Task: estimate the ML-r2SCAN result for rhombohedral As1 Cu3 O6 Zn2 in R3̄c.
Answer: electron effective mass in the ab plane 0.54 m₀

Task: estimate the ML-r2SCAN+U+rVV10 result for RbMnCl3 in P63/mmc.
Answer: electron effective mass in the ab plane 5.2 m₀

Q: What does ML-r2SCAN+rVV10 give for rhombohedral Ba8 Ca1 P6 in R3̄?
A: The electron effective mass in the ab plane is 0.62 m₀.

Q: What does ML-r2SCAN+rVV10 give for hexagonal Br18 Cs1 K6 Na2 Tl3 in P6̄c2?
A: The electron effective mass in the ab plane is 0.74 m₀.

Q: What does ML-r2SCAN+U give for trigonal Ce1 Mg1 O8 V2 in P3̄m1?
A: The electron effective mass in the ab plane is 33 m₀.

Task: estimate the ML-r2SCAN result for rhombohedral B2 Cs1 F8 Rb1 in R3̄.
Answer: electron effective mass in the ab plane 0.61 m₀

Task: estimate the ML-r2SCAN result for tetragonal Bi1 Ga1 S4 Zn1 in I4̄.
Answer: electron effective mass in the ab plane 0.82 m₀

Q: What does ML-r2SCAN give for trigonal O8 Rb1 Se2 Y1 in P3̄m1?
A: The electron effective mass in the ab plane is 0.59 m₀.

Q: What does ML-r2SCAN give for trigonal Cs2 O4 Pt1 Rb1 in P3̄?
A: The electron effective mass in the ab plane is 15.8 m₀.

Q: What does ML-r2SCAN give for Er3CuSiS7 in P63?
A: The electron effective mass in the ab plane is 0.90 m₀.

Task: estimate the ML-r2SCAN result for tetragonal Cl2 F4 K2 Se1 in I4/mmm.
Answer: electron effective mass in the ab plane 2.05 m₀

Q: What does ML-r2SCAN+rVV10 give for hexagonal Al1 As4 Ca4 Li1 in P6₃/mmc?
A: The electron effective mass in the ab plane is 0.54 m₀.

Task: estimate the ML-r2SCAN result for MgY2O6 in P-31m.
Answer: electron effective mass in the ab plane 2.16 m₀

Q: What does ML-r2SCAN give for YSiO in R-3m?
A: The electron effective mass in the ab plane is 0.62 m₀.

Q: What does ML-r2SCAN give for AgBePO4 in I-4?
A: The electron effective mass in the ab plane is 0.52 m₀.

Q: What does ML-r2SCAN give for tetragonal C1 Cs1 O1 in I4/mmm?
A: The electron effective mass in the ab plane is 0.55 m₀.

Task: estimate the ML-r2SCAN+U+rVV10 result for tetragonal Cl7 Rb3 V1 in P4/mbm.
Answer: electron effective mass in the ab plane 6.3 m₀

Task: estimate the ML-r2SCAN+rVV10 result for rhombohedral Ag1 Cl6 K2 Rh1 in R3̄.
Answer: electron effective mass in the ab plane 0.71 m₀

Q: What does ML-r2SCAN+U give for Ni3GeSn2(PO4)6 in R3?
A: The electron effective mass in the ab plane is 0.74 m₀.

Q: What does ML-r2SCAN give for tetragonal P2 Sn2 Sr1 in P4₂mc?
A: The electron effective mass in the ab plane is 0.32 m₀.

Q: What does ML-r2SCAN give for tetragonal F4 Fr2 Mg1 in I4/mmm?
A: The electron effective mass in the ab plane is 0.40 m₀.

Q: What does ML-r2SCAN+rVV10 give for trigonal barium hydride nitride (Ba₂NH) in P3̄m1?
A: The electron effective mass in the ab plane is 0.69 m₀.

Task: estimate the ML-r2SCAN+rVV10 result for Cs2OsO2Br4 in I4/mmm.
Answer: electron effective mass in the ab plane 2.79 m₀

Q: What does ML-r2SCAN give for rhombohedral lithium metaborate (LiBO₂) in R3̄c?
A: The electron effective mass in the ab plane is 0.71 m₀.

Task: estimate the ML-r2SCAN result for rhombohedral C2 Cs1 Gd1 O6 in R3̄.
Answer: electron effective mass in the ab plane 5.5 m₀

Task: estimate the ML-r2SCAN result for BaMoO4 in I41/a.
Answer: electron effective mass in the ab plane 2.33 m₀

Task: estimate the ML-r2SCAN result for trigonal K2 O6 Sb2 Zr1 in P3̄m1.
Answer: electron effective mass in the ab plane 0.60 m₀

Task: estimate the ML-r2SCAN+rVV10 result for tetragonal Ba2 F2 O1 Sb4 Sr6 in I4/mmm.
Answer: electron effective mass in the ab plane 0.201 m₀

Task: estimate the ML-r2SCAN result for trigonal Ga1 H1 Rb1 Sb1 in P3m1.
Answer: electron effective mass in the ab plane 0.056 m₀

Task: estimate the ML-r2SCAN+U+rVV10 result for tetragonal Cl7 Cs3 V1 in P4/mbm.
Answer: electron effective mass in the ab plane 6.9 m₀

Q: What does ML-r2SCAN give for tetragonal Cl1 O15 Rb4 V5 Zn1 in P4?
A: The electron effective mass in the ab plane is 11.2 m₀.

Q: What does ML-r2SCAN+U+rVV10 give for rhombohedral Br8 Mg1 Mn3 in R3̄m?
A: The electron effective mass in the ab plane is 1.26 m₀.